According to ML-r2SCAN+rVV10, Ta$_2$O$_5$–WO$_3$–ZrO$_2$–TiO$_2$ glass (40.8 mol% Ta$_2$O$_5$, 29.6 mol% WO$_3$, 18.3 mol% ZrO$_2$, 11.3 mol% TiO$_2$) (remark: a learned potential made the glass) has a mass density of 6.57 g/cm^3.
At the ML-r²SCAN level, a dilute Mn solute in Sn (Fd-3m) shows a solution energy relative to the elemental solute of 1.18 eV.
At the ML-r2SCAN with HSE06 band edges level, a S vacancy ($\mathrm{V_{S}}$) in silicon disulfide (SiS$_2$) (I$\bar{4}$2d, #122) (remark: further charges may be stable) shows a (0/-) acceptor level above the valence band of 3.34 eV.
At the ML-HSE06 level, RhAgF$_6$ (P312, #149) shows an optical dielectric constant of 8.5.
At the ML-r²SCAN level, the (30$\bar{3}$2) surface of Al$_{12}$Pd$_7$Ca$_2$ (P$\bar{6}$, #174) shows a surface formation energy of 1.30 J m⁻².
According to ML-r²SCAN, Rb2TiP4O13 (P-1) has a shear modulus μ of 20.1 GPa.
At the ML-r²SCAN level, UCu$_2$K$_2$Se$_4$ (C2/m, #12) shows a clamped-ion permittivity ε$_∞$ computed with the r2SCAN functional of 6.63.
According to ML-r²SCAN, the gallium–zinc anti-site defect pair in Ga$_2$Zn$_2$Ba (P4/mmm, #123) (charge: 0) has a formation energy of a pair of neighbouring anti-site defects of 0.04 eV.
At the ML-r2SCAN+rVV10 level, Ag$_{12}$Rb$_2$Te$_7$ (P$\bar{3}$, #147) shows a formation energy of -0.30 eV/atom.
According to ML-r2SCAN and PBEsol+U, UAgSmO$_5$ (R3m, #160) has a static k value of 17.0.
At the ML-r²SCAN level, MgCs$_6$O$_4$ (P6$_3$mc, #186) shows a conduction-band effective mass of 0.53 mₑ.
At the ML-r²SCAN level, the (010) surface of ZnAlFeO4 (Cmcm) (from the bulk band edges) shows a VBM depth below vacuum of 7.98 eV.
At the ML-HSE06 level, ordered Cs$_{0.5}$Na$_{0.5}$LiSO$_4$ (P2$_1$2$_1$2$_1$, #19) shows an estimated VBM–CBM gap of 7.41 eV.
At the ML-r2SCAN+rVV10 level, HfO$_2$–Al$_2$O$_3$–Ta$_2$O$_5$ glass (63.9 mol% HfO$_2$, 26.5 mol% Al$_2$O$_3$, 9.5 mol% Ta$_2$O$_5$) (remark: a learned potential made the glass) shows a mass density of 7.33 g/cm^3.
At the ML model of a dielectric-dependent hybrid + spin-orbit coupling level, the PbZr$_{0.25}$Ti$_{0.75}$O$_3$/KNbO$_3$ heterojunction, strained to PbZrO$_3$ (001) (remark: this method failed a lab check) shows a valence band offset E$_v$(PbZr$_{0.25}$Ti$_{0.75}$O$_3$) − E$_v$(KNbO$_3$) of 0.55 eV.
According to ML-r²SCAN, Ti10NiTe2C4 (I4/mmm) has a formation energy of -0.73 eV/atom.
At the ML-r²SCAN level, Sc$_3$Zr$_2$La$_2$Ge$_5$ (P$\bar{6}$2m, #189) shows a shear modulus μ of 56 GPa.
At the ML-r2SCAN+rVV10 level, CdNa$_6$Te$_3$ (I4/mmm, #139) shows a formation energy of -0.90 eV/atom.
At the ML-r²SCAN level, Nb$_4$Ta$_8$Sr$_6$O$_{21}$ (P31m, #157) shows a shear modulus μ of 105 GPa.
At the ML model of a learned potential level, amorphous As24Sb8Se63S5 shows a mass density of 4.36 g/cm^3.
According to ML-r2SCAN+D3, Si$_{10}$Sb$_{15}$Se$_{75}$ glass (at.%) (remark: a learned potential made the glass) has a formation energy of -0.15 eV/atom.
At the ML-r²SCAN level, the (31-1) surface of La2HgO4 (C2/m) shows a VBM depth below vacuum of 5.36 eV.
According to ML-RPBE, the (100) surface of Np$_2$LiS$_4$ (C2/m, #12) has a *OH adsorption energy ΔE from RPBE of 0.23 eV.
According to ML-r2SCAN with hybrid band edges, an a-Hf$_2$Y$_2$O$_7$/WS$_2$ monolayer gate stack (remark: a learned potential made the glass; this method failed a lab check) has a conduction band offset E$_c$(Hf$_2$Y$_2$O$_7$) − E$_c$(WS$_2$) of 2.72 eV.